AlCrO3 (Pnma), (121) surface | ML-DFT (r2SCAN) | ionization energy: 5.79 eV
C15H11ClN4 (P-1), (011) surface | ML-r2SCAN+rVV10 | ionization energy: 5.43 eV
C2O2 (Pbca), (100) surface | ML-DFT (r2SCAN) | ionization energy: 8.67 eV
In2GaP3 (I-4m2), (116) surface | ML-DFT (r2SCAN) | ionization energy: 5.45 eV
ZnCu2Ge2Pt4O16(100) surface (#17) | ML-r2SCAN+U | ionization energy: 6.73 eV
ZrSi4Po10(110) surface (#113) | ML-r2SCAN+rVV10 | ionization energy: 4.80 eV
CsGaHP3O10 (C2), (100) surface | ML-r2SCAN+U | ionization energy: 7.30 eV
potassium aluminium hydride (KAlH4) (#30), (010) surface | ML-DFT (r2SCAN) | ionization energy: 5.55 eV
KZn4(BO3)3(110) surface (#13) | ML-DFT (r2SCAN) | ionization energy: 5.79 eV
YGaTiO5(010) surface (#55) | ML-r2SCAN+rVV10 | ionization energy: 7.23 eV
Na5TiAs3 (C2/c), (110) surface | ML-DFT (r2SCAN) | ionization energy: 3.00 eV
KYSe2(10-14) surface (#166) | ML-r2SCAN+rVV10 | ionization energy: 4.95 eV
Ca3SnTe4(10-14) surface (#166) | ML-DFT (r2SCAN) | ionization energy: 4.42 eV
CuZnAuSiSe2S2(011) surface (#4) | ML-DFT (r2SCAN) | ionization energy: 5.52 eV
MgF2·2H2O(100) surface (#119) | ML-r2SCAN+rVV10 | ionization energy: 7.81 eV
aluminum orthophosphate (AlPO4) (#65), (110) surface | ML-DFT (r2SCAN) | ionization energy: 7.74 eV